Estimates, from a fitted model

# ML-estimated shear modulus [GPa]; ML-estimated volume per atom [Å³]; ML-estimated thermal conductivity κ [W/(m K)]; ML-estimated temperature of fusion [kelvin]
In₄Pt₃, 46.5 19.2 45.3 1342
NaYbSi3O8, 43.3 12.9 3.59 1715
monoclinic SbF₅ (C2/m), 14.2 15.0 2.58 379
CuCoCr, 80 11.7 26.7 1363
Y₂S₂Te, 26.6 28 2.72 1922
TiSiO₄, 89 10.8 6.1 1677
La₃In₀.₀₅Fe₀.₉₅O₆, 49.6 15.4 2.81 2137
Rh3Si, 93 13.3 13.6 1742
Cs₀.₂₅Li₀.₇₅YF₄, 28.6 13.5 3.06 1094
Ti9Mo4Ni, 48.7 16.3 10.7 1677
Co₀.₁Li₂Mn₁.₉O₆W, 53 10.8 2.37 1466
K5Mn2F13, 13.2 15.0 1.48 871
InP₀.₉₂As₀.₀₈, 33.3 26 21.1 1257
Zr₂Ho₂Si₃O₁₃, 80 12.1 4.55 2213
TiP₀.₀₀₉₇C₀.₉₆₀₃, 193 10.6 44.6 3313
TaC0.882B0.098, 204 11.1 28.2 3476
FeBe, 107 9.4 67 1819
LuFe₀.₈₆Mn₀.₁₄O₃, 79 11.3 4.17 1944
Zn₄GeSe₂S₄, 27.7 21 2.43 1387
Re₀.₉₉W₀.₀₁B₂, 278 9.0 83 2694
Al10Cd8NdRb3S26, 17.1 24 1.01 1305
Al₁₉.₉₉₈V₂Ge₀.₂₀₂, 45.8 16.5 17.5 1125
monoclinic Na₀.₉₆₈Ca₀.₀₃₂Sc₀.₉₅Mg₀.₀₅Si₂O₆ (C2/c), 64 11.4 5.6 1716
Zn₀.₂₀₂₄Se₀.₀₁₇₆Ni₀.₇₄Pt₁.₀₄, 77 13.5 60 1595
Ge₀.₉₃Sn₀.₀₇, 45.3 23 9.6 900
Ti3O3P2, 69 13.2 4.63 1711
LaCu2Si0.3As1.7, 43.8 18.5 1.51 1541
NdFeS3, 36.7 19.6 1.55 1504
Tl2S3, 10.0 26 0.74 663
Mg2O (Pn-3m), 47.8 13.1 56 1679
SnBMo, 100 14.4 20.7 1741
Fe₃Yb₇, 14.0 28 1.50 903